Surrogate-model predictions

crystal & theory & remark & work of separation [J/m²] \\
\hline
P63/mmc Lu(10-11) on I41/a CaMoO4(101) & ML-predicted r2SCAN+rVV10 & this method failed a lab check: work of separation & 2.64 \\
TiN(001) on Ga2O3(0001) (corundum structure) & ML-predicted r2SCAN+rVV10 & this method failed a lab check: a work of adhesion's change between two substrates & 1.09 \\
P6$_3$/mmc Mg(10$\bar{1}$0)/R$\bar{3}$m HgIn(01$\bar{1}$2) stack & ML-predicted r2SCAN+rVV10 & - & 1.31 \\
Re(0001) coating on rock salt-type NaF(001) & ML-predicted r2SCAN+rVV10 & this method failed a lab check: a work of adhesion's change between two substrates & 0.41 \\